Estimates, from a fitted model

For each compound: ML-estimated band gap [eV]; ML-estimated bulk modulus [GPa]
Cs$_2$ZnGe$_3$O$_8$, 5.00, 47.7
Mn$_{1.33}$Ni$_{0.67}$P$_2$S$_6$, 2.05, 32.8
Ba$_{0.4}$Pb$_{0.6}$S, 1.82, 40.2
Gd$_2$ZrZnO$_6$, 5.07, 156
Lu$_2$Co$_{0.98}$Zn$_{0.02}$MnO$_6$, 1.47, 194
CeMnO3 [Pnma], 1.26, 137
BaBiBrO2, 3.48, 40.0
Ag$_{0.928}$Na$_{2.07}$YCl$_{5.88}$Br$_{0.12}$ [R-3], 4.74, 22.6
Rh(SiP)$_3$, 1.68, 128
PbMn(SiO$_3$)$_2$, 3.84, 87
Ca$_2$Ru$_{0.98}$Ir$_{0.02}$O$_4$, 1.04, 127
ZnSn$_{0.7}$Cu$_2$Si$_{0.3}$S$_4$, 1.77, 78
CuTi$_{0.92}$Hf$_{0.08}$SnS$_4$, 0.61, 62
Sr2PdCl2O3, 1.50, 55
TaAgSe$_3$, 0.44, 80
ErCuOS, 2.88, 106
AgHoSe2, 1.80, 56
Tb2CdCl2O3, 4.08, 70
Eu$_3$Ag$_2$Ge$_{1.7}$Sn$_{0.3}$Se$_8$, 1.93, 39.6
Gd$_3$Ga$_4$Cu$_2$AgO$_{13}$, 2.35, 149
Mg$_{0.02}$CoHg$_{0.98}$O$_2$, 1.89, 120
Li$_2$BaSiSe$_4$, 3.21, 37.6
LaMg$_4$Si$_2$PO$_{12}$, 7.14, 135
NdMoB$_4$, 0.36, 211
KAl0.2Mo1.8O6, 3.22, 31.0
Co$_{0.95}$Fe$_{0.05}$As$_3$, 0.34, 127
Eu$_3$Ga$_{0.4}$In$_{1.6}$As$_4$, 0.39, 50
Na1.4Ag0.6TiMoO6 [R-3], 2.62, 84
Cs$_3$Au$_2$Br$_9$, 1.68, 11.8
Eu$_{0.9}$Ba$_{0.1}$O, 1.22, 102
Sr(ErS$_2$)$_2$, 2.98, 70
BaCsP, 1.40, 21.0